## glassy Al0.87Ba0.13O1.435
ML-r²SCAN+rVV10 results
remark: a learned potential made the glass
Young's modulus of elasticity: 115 GPa

## amorphous Ti57Si43 oxide
ML-r²SCAN+rVV10 results
remark: a learned potential made the glass
Young's modulus of elasticity: 79 GPa

## glassy As0.03Te0.69Se0.28
ML-r²SCAN+rVV10 results
remark: a learned potential made the glass
Young's modulus of elasticity: 17.6 GPa

## glassy La0.75Te0.25O1.625
ML-r²SCAN+rVV10 results
remark: a learned potential made the glass
Young's modulus of elasticity: 64 GPa